Values estimated by a neural network (not simulated directly):

ML-r²SCAN gives Ca$_{4}$MgHf$_{2}$As$_{4}$ (#6) an incompressibility of 56 GPa.
ML-r2SCAN with HSE06 band edges gives AlGaN$_{2}$(000$\bar{1}$) contacted by NbRh (remark: this method failed a lab check) an n-type SBH of 1.5 eV.
ML-HSE gives a (001)-oriented surface of ordered K$_{0.625}$Na$_{0.375}$Ta$_{0.625}$Nb$_{0.375}$O$_{3}$ (#1) (from the bulk band edges) an ionisation energy of 6.1 eV.
ML-r²SCAN predicts that Pd$_{3}$Ir$_{8}$Al$_{15}$Ta$_{4}$ (#164) has a bare plasma frequency ω$_{pl}$ of 3.5 eV.
ML-r2SCAN+rVV10 predicts that RhNaS$_{2}$ (#166) has a shear modulus of 43 GPa.
ML-r2SCAN+rVV10 gives non-crystalline Si$_{0.82}$K$_{0.18}$O$_{x}$ (remark: a learned potential made the glass) a mass density ρ$_{m}$ of 2.2 g/cc.
ML-GGA-PBEsol predicts that Mo$_{3}$Ni$_{7}$Cu$_{2}$Fe$_{8}$Ta (#147) has an incompressibility of 229 GPa.
ML-r²SCAN gives MgPbS$_{2}$ (#166) an effective mass of electrons of 0.3 m₀.
ML-r²SCAN predicts that SnGaAg (#8) has an orientation-averaged linear expansion coefficient α(300 K) of 21 ppm/K.
ML-r²SCAN predicts that (Nd,Ta)O$_{x}$-inserted amorphous SiO$_{2}$/HfO$_{2}$ (inserted cations: 75% Nd, 25% Ta) (remark: a learned potential made the glass; this method failed a lab check; the HfO2 is largely crystalline) has a ΔVt of -0.43 V.
ML-r²SCAN gives the (100) surface of MoO3 (Pna21) (from the bulk band edges) an ionisation energy of 8.6 eV.
ML-r2SCAN+rVV10 predicts that amorphous Sn53Zn26Ag21 oxide (remark: a learned potential made the glass) has a Young's modulus of elasticity of 104 GPa.
ML-r2SCANh predicts that ordered Ca$_{0.125}$Ba$_{0.875}$HgO$_{2}$ (#12) has a predicted energy gap of 3.5 eV.
ML-r2SCAN+rVV10 gives Ta$_{2}$Ni(101) (I4/mcm)/lutetium niobate (010) (C2/c) (remark: this method failed a lab check) a work of separation per unit area of 1.9 J/m^2.
ML-r2SCAN+rVV10, from the Fermi surface gives La$_{5}$Sb$_{4}$S (#71) an average plasma frequency of 2.6 eV.
ML-r²SCAN gives AgNH$_{3}$Br (#11) a r2SCAN electronic dielectric constant of 3.5.
ML-r2SCAN with hybrid band edges predicts that amorphous Ta0.6La0.4O2.1 on GaN (remark: a learned potential made the glass; this method failed a lab check) has an electron injection barrier of 1.7 eV.
ML-r²SCAN gives K on AlSb(110) an interfacial energy of -0.6 J/m^2.
ML-r2SCAN+rVV10 with HSE06 band edges predicts that hafnium trisulfide (001) (P2$_{1}$/m) covered by lanthanum lutetium oxide (100) (Pnma) has a valence band discontinuity ΔE$_{v}$ (positive if higher in the film) of 0.2 eV.
ML-r2SCAN+rVV10 with HSE06 band edges predicts that lithium orthotantalate (001) (C2/c) covered by InGaAs$_{2}$(001) (P$\bar{4}$m2) [zincblende (100)] has a valence band discontinuity ΔE$_{v}$ (positive if higher in the film) of 3.9 eV.
ML-r²SCAN gives SrCaAuSi3 (Fmmm) a shear modulus of 51 GPa.
ML-r2SCAN+rVV10 with HSE06 band edges gives a platinum ditelluride contact to tungsten disulfide monolayer (remark: this method failed a lab check) an n-type SBH of 0.6 eV.
ML-r²SCAN gives non-crystalline Sn$_{0.44}$Nb$_{0.26}$Mg$_{0.25}$In$_{0.05}$O$_{x}$ (remark: a learned potential made the glass) a static dielectric constant ε$_{0}$ of 16.
ML-r2SCAN with HSE06's shift gives non-crystalline Si$_{0.58}$Nb$_{0.42}$O$_{x}$ (remark: a learned potential made the glass; this method failed a lab check) a predicted Tauc gap of 4.7 eV.
ML-r2SCAN+rVV10 gives the iron(110)–molybdenum disilicide (001) interface (remark: this method failed a lab check) an interface separation energy of 4.3 J/m^2.
ML-HSE gives yttrium incorporated on the germanium sublattice ($\mathrm{Y_{Ge}}$) in GeSe$_{2}$ (#122) (remark: further charges may be stable) an E(+1/0) - E$_{VBM}$ of 0.4 eV.
ML-r²SCAN predicts that Sn$_{2}$InS$_{3}$ (#71) has a bare plasma frequency ω$_{pl}$ of 3.4 eV.
an ML model of a learned potential gives non-crystalline silicon yttrium oxynitride (Si$_{0.72}$Y$_{0.28}$O$_{1.029}$N$_{0.554}$) a ρ$_{mass}$ of 3.4 g/cc.
ML-r²SCAN gives a neutral dysprosium monovacancy ($\mathrm{V_{Dy}}$) in Dy$_{14}$O (#160) (in the dysprosium-rich limit) a formation energy E$_{f}$ of 1.5 eV.
ML-r2SCAN+rVV10 gives non-crystalline Si$_{0.76}$Y$_{0.15}$B$_{0.09}$O$_{x}$ (remark: a learned potential made the glass) a mass density ρ$_{m}$ of 2.7 g/cc.
ML-r2SCAN+rVV10 gives a (10$\bar{1}$2)-oriented surface of CdS (#180) an ionisation energy of 6.0 eV.
ML-HSE06 + spin-orbit coupling predicts that Al0.6875Ga0.3125N/In0.0625Ga0.9375N on GaN(0001) (remark: this method failed a lab check) has a valence band discontinuity ΔE$_{v}$ (positive if higher in the first layer) of -0.5 eV.